Estimates, from a fitted model

ML-estimated Debye characteristic temperature [kelvins]:
Sn2PdS3 = 220
In7Pt2Y = 202
Ca3Sb4Ir4 [I-43m, cubic] = 215
Al7Au2Rh = 343
HfGePd = 336
Nb5S4 = 377
CsZrSN = 238
Fe4.1Re0.9Ge3 = 367
Pt2B = 255
W0.89Co0.11S2 = 260
TeVCo2Sb2 = 311
V2Co2BeTi = 460
Zr2Al0.21Sb0.79C = 410
Nb5Er2Pd = 250
Gd2Rh12P7 = 322
EuPd1.9Au0.1Si2 = 268
TiHfTaN3 = 538
HPd1.25As0.99P0.01 = 230
LaCu4S12 [Im-3] = 319
Fe1.92Cr0.08As = 312
BRh2Y = 369
Sr2CuTe0.38W0.62O6 = 384
Si8Ir3O8 = 446
Au0.2Pd0.8Te2 = 205
ZrAlW = 335
Ta0.22Zr0.78Co2 = 359
Sn0.22Ge0.78Se = 206
Ba0.89Ni0.16Ir3.84P12 = 393
As11.4Ba0.85Ir4P0.6 = 306
TiNiS2 = 407
SnSbTe3 = 165
GeHfIr = 288